Estimates, from a fitted model

Columns: ML-estimated indentation hardness [gigapascals]; ML-estimated coefficient of thermal conductivity [W m⁻¹ K⁻¹]; ML-estimated melting point [K]; ML-estimated polycrystalline bulk modulus [GPa]; ML-estimated enthalpy of formation from the elements [eV/atom]
Ti2Rh0.7Ga0.3C 8.7, 12.9, 1989, 190, -0.82
ZrScTi 2.04, 13.7, 1620, 78, -0.08
HfS1.52Te0.48 1.97, 3.61, 1718, 37, -1.60
Na4As2Hg 1.67, 1.52, 928, 24, -0.46
Zn2As11 (#200) 3.71, 2.71, 853, 51, -0.11
Sr5B4 (#88) 3.06, 3.23, 1319, 35, -0.19
AlBNb 11.6, 39.2, 2319, 190, -0.60
Cs0.95Rb0.05F 0.447, 0.72, 945, 25, -2.87